Machine-learning estimates for known or invented materials (not calculations).

With ML-r²SCAN, we obtain for tetragonal In$_2$AlF$_5$ (P4/mmm, No. 123) an effective mass of a hole (m*$_h$) of 1.4 mₑ.

With ML-HSE06 with spin-orbit coupling where it matters, over all directions, we obtain for Na3Rh2NpS6 (C2/m) (carriers: both) a conduction-band effective mass of 0.8 mₑ.